monoclinic magnesium beryllium niobium oxide Mg15BeNb32O96 (space group #5), carriers: electrons | ML-HSE06 with spin-orbit coupling where it matters, over all directions | CBM effective mass: 3.3 m₀
Rh (110)/PtTe2 monolayer junction | ML-r2SCAN+rVV10 | unrelaxed work of adhesion: 2.33 J m-2
orthorhombic Ta7ZrHgAg7Se24 (space group #16) | ML-r2SCANh | ε_∞: 6.69
MgS1−xTex (x = 0.1875)/In0.25Al0.75As0.625Sb0.375 heterostructure on a (001) InP substrate | ML-HSE06 + spin-orbit coupling (remark: this method failed a lab check) | E_c(In0.25Al0.75As0.625Sb0.375) - E_c(MgS0.8125Te0.1875): -0.01 eV
hexagonal barium calcium thallium oxide BaCa2Tl6O12 (space group #174) | ML-HSE | estimated E_gap: 1.54 eV
crystalline AuRu deposited on amorphous HfO2 | ML-r²SCAN (remark: a learned potential made the glass) | unrelaxed W_sep: 1.08 J m-2
orthorhombic yttrium magnesium oxide Y3MgO (space group #51) | ML-r2SCAN+rVV10 | bulk modulus K: 66 GPa
amorphous TixSi1−xO2 (x = 0.6)/GaN gate stack | ML-r2SCAN with hybrid band edges (remark: a learned potential made the glass; this method failed a lab check) | conduction-band offset ΔE_c (Ti0.6Si0.4O2 minus GaN): 1.42 eV
amorphous silicon aluminum magnesium oxide (Si0.62Al0.33Mg0.05O1.785) | ML-r²SCAN (remark: a learned potential made the glass) | static relative permittivity: 5.11
tetragonal SnCa2SiP4 (space group #82), Si antisite on the Sn site (SiSn), in the growth that favours it most | ML-r2SCAN+rVV10 with HSE06 band edges (remark: further charges may be stable) | ΔH_f (E_F = E_VBM + E_g/2): 0.21 eV
BaGaON (space group Pmc21) | ML-HSE06 with spin-orbit coupling where it matters, over all directions | CBM effective mass: 0.36 m₀
amorphous silicon strontium aluminum oxide (Si0.78Sr0.18Al0.04O1.8) | ML-r2SCAN+rVV10 (remark: a learned potential made the glass) | gravimetric density: 2.72 g cm⁻³